Estimates, from a fitted model

Columns: ML-estimated atomic volume [Å³]; ML-estimated total thermal conductivity [W/(cm K)]
Na2PClO3, 14.94, 0.018
PbSn0.1Ti0.9O3, 12.88, 0.020
Mn5As3IO12, 13.98, 0.024
MoS1.49Se0.51 (space group P63/mmc), 18.20, 0.41
Bi2Mn4Br3, 26.4, 0.013
HO4 (space group No. 216), 11.86, 0.024
Ba3TiBe2Se2As6O20 (space group No. 165), 15.41, 0.018
AgH4C2O2N3, 10.47, 0.010